crystal; space group; case; functional; remark; result
ordered Ba2.5Sr1.5La; Pmma, no. 51; -; ML-r2SCAN meta-GGA; -; energy of formation 0.04 eV per atom
Ibam SiS2(100) on P21/c ZrO2(110); -; -; ML-r2SCAN+rVV10; this method failed a lab check; work of separation 0.34 J/m²
As in Al at 700 K; -; -; ML-r2SCAN meta-GGA; -; free energy of segregation to grain boundaries -0.47 eV
interface between LaRh2 and 6H-SiC(000-1); -; -; ML-r2SCAN with HSE06 band edges; this method failed a lab check; electron barrier 1.09 eV
V8C4O; R-3m, no. 166; -; ML-r2SCAN meta-GGA; -; bulk modulus 246 GPa
amorphous Si77Ta23 oxynitride with 6% N; -; -; an ML model of a learned potential; -; density 3.39 g/cm³
Y3HfMg6Al2Si8; P-62m; -; ML-r2SCAN meta-GGA; -; plasma frequency 2.84 eV
GeSeS3; C2/c, no. 15; -; ML-HSE06 hybrid DFT; -; electronic permittivity 5.25
CaSO4 (calcium sulfate); C2/m, no. 12; (110) surface, from the bulk band edges; ML-HSE06 hybrid DFT; -; ionization potential 8.05 eV
Ir(110)–ML MoSe2 interface; -; -; ML-r2SCAN+rVV10; -; unrelaxed work of separation 1.62 J/m²
Si (silicon); I41/amd, no. 141; isolated Os solute atom; ML-r2SCAN meta-GGA; -; heat of solution from its element 0.28 eV
Mo(110)/Sr-terminated SrSnO3(010) interface; -; -; ML-r2SCAN+rVV10 with HSE06 band edges; -; electron barrier -0.13 eV
2L-Sr2CoO2Br2; -; -; ML-r2SCAN+rVV10; this method failed a lab check; work of separation 0.334 J/m²
ReMo4OsC6; P4/mmm, no. 123; -; ML-r2SCAN meta-GGA; -; resistivity at 300 K 14.9 μΩ cm
Y2AgIn3; P63/mmc, no. 194; -; ML-r2SCAN meta-GGA; -; estimated band gap 0.00 eV
Y2Co2Se5; Imm2, no. 44; -; ML-r2SCAN and r2SCAN+rVV10; -; static permittivity 17.2